Estimated by a model fitted to DFT

ML-r2SCAN predicts that the +2 state of Ca(i) in BN (zinc-blende) has a long-range migration barrier of 1.93 eV.
ML-predicted r2SCAN predicts that the W interstitial, q = +1 in CdTe (F-43m) (zinc-blende) has a migration barrier of 0.79 eV.
ML-r2SCAN gives Ga migration by the vacancy mechanism in AlAs (F-43m) (zinc-blende, on As's site, paired with a vacancy of As, charge -1) a migration barrier of 2.66 eV.
ML-predicted r2SCAN gives the Fe interstitial with charge 0 in ZnSe (zinc-blende) a migration barrier of 0.49 eV.
ML-predicted HSE06 gives Li on interstitial sites carrying total charge +1 in In0.5Ga0.5As, with In and Ga in alternate (001) planes (the real alloy is mostly random) a migration enthalpy of 0.49 eV.
ML-predicted r2SCAN predicts that interstitially diffusing Mo carrying total charge +2 in GaP (zinc-blende) has a migration barrier of 1.32 eV.
estimated r2SCAN predicts that vacancy-mediated iodine diffusion in Au (Fm-3m) (fcc, on Au's site, paired with a vacancy of Au) has a long-range migration barrier of 0.85 eV.
surrogate r2SCAN gives the Sn interstitial in the +2 charge state in Cu2O (Pn-3m) (cuprite) a diffusion barrier of 0.82 eV.
ML-estimated r2SCAN gives Mn_i^+1 in AlN (wurtzite) a migration enthalpy of 2.51 eV.
surrogate HSE06 predicts that Fe interstitial [+2] in SnO (P4/nmm) (tetragonal) has a diffusion barrier of 0.59 eV.
estimated HSE06 gives Hf on Ga moving with a neighbouring V_Ga with charge 0 in GaSb (F-43m) (zinc-blende) a migration barrier of 1.91 eV.
estimated r2SCAN predicts that As in interstitial configuration in the +5 charge state in LaAlO3 (R-3c) (rhombohedral) has a hopping barrier for long-range diffusion of 2.69 eV.